# ML estimates for known or invented materials

La(111) bonded to MgF2(101)
functional: ML-r²SCAN+rVV10
remark: this method failed a lab check
interfacial work of separation: 0.8 J/m^2

In(101) bonded to β-silicon nitride-structured Si3N4(10−10)
functional: ML-r²SCAN+rVV10
remark: this method failed a lab check
interfacial work of separation: 1.5 J/m^2

TiN(001) bonded to TeO2(101)
functional: ML-r²SCAN+rVV10
remark: this method failed a lab check
interfacial work of separation: 1.4 J/m^2

Ga(010) bonded to Ta-ended Ta2AlC(0001)
functional: ML-r²SCAN+rVV10
remark: this method failed a lab check
interfacial work of separation: 3.7 J/m^2

Bi(0001) on LiTaO3(10−10) (lithium niobate structure)
functional: ML-r²SCAN+rVV10
remark: this method failed a lab check
interfacial work of separation: 0.3 J/m^2

Ni(111) bonded to W2C(111)
functional: ML-r²SCAN+rVV10
remark: this method failed a lab check
interfacial work of separation: 4.0 J/m^2

Ta(110) on ThO2(110) (fluorite structure)
functional: ML-r²SCAN+rVV10
remark: this method failed a lab check
interfacial work of separation: 1.6 J/m^2

Hf(0001) on Mo-ended Mo2B(001) (CuAl2 structure)
functional: ML-r²SCAN+rVV10
remark: this method failed a lab check
interfacial work of separation: 4.8 J/m^2

Ba(110) bonded to Ta-ended tungsten carbide-structured TaN(10−11)
functional: ML-r²SCAN+rVV10
remark: this method failed a lab check
interfacial work of separation: 1.9 J/m^2

Re(0001) bonded to Al-ended Ti3AlC2(0001)
functional: ML-r²SCAN+rVV10
remark: this method failed a lab check
interfacial work of separation: 4.2 J/m^2

CuAu(101) bonded to NbN(001)
functional: ML-r²SCAN+rVV10
remark: this method failed a lab check
interfacial work of separation: 2.0 J/m^2

CuPd(110) on NiGe(111) (MnP structure)
functional: ML-r²SCAN+rVV10
remark: this method failed a lab check
interfacial work of separation: 3.0 J/m^2

Tl(0001) bonded to corundum-structured Ga2O3(11−20)
functional: ML-r²SCAN+rVV10
remark: this method failed a lab check
interfacial work of separation: 0.6 J/m^2

Pb(111) bonded to V2O5(001)
functional: ML-r²SCAN+rVV10
remark: this method failed a lab check
interfacial work of separation: 0.7 J/m^2

Al3Sc(111) bonded to NbSi2(11−21)
functional: ML-r²SCAN+rVV10
remark: this method failed a lab check
interfacial work of separation: 2.7 J/m^2

Ca(111) bonded to VC(110)
functional: ML-r²SCAN+rVV10
remark: this method failed a lab check
interfacial work of separation: 3.1 J/m^2

CuAu(101) bonded to YTaO4(−111)
functional: ML-r²SCAN+rVV10
remark: this method failed a lab check
interfacial work of separation: 0.7 J/m^2

Cu3Au(111) bonded to NaCl(110)
functional: ML-r²SCAN+rVV10
remark: this method failed a lab check
interfacial work of separation: 0.5 J/m^2

CuAu(101) bonded to HfGeO4(112)
functional: ML-r²SCAN+rVV10
remark: this method failed a lab check
interfacial work of separation: 1.3 J/m^2

Pb(111) on OsO2(110) (rutile structure)
functional: ML-r²SCAN+rVV10
remark: this method failed a lab check
interfacial work of separation: 1.5 J/m^2

Ir(001) bonded to diamond-structured C(111)
functional: ML-r²SCAN+rVV10
remark: this method failed a lab check
interfacial work of separation: 3.0 J/m^2

Be(0001) on Ru-ended RuSi(111) (caesium chloride structure)
functional: ML-r²SCAN+rVV10
remark: this method failed a lab check
interfacial work of separation: 2.9 J/m^2

TiN(001) bonded to MoO2(100)
functional: ML-r²SCAN+rVV10
remark: this method failed a lab check
interfacial work of separation: 1.5 J/m^2

Co(0001) bonded to GaPO4(01−12)
functional: ML-r²SCAN+rVV10
remark: this method failed a lab check
interfacial work of separation: 1.2 J/m^2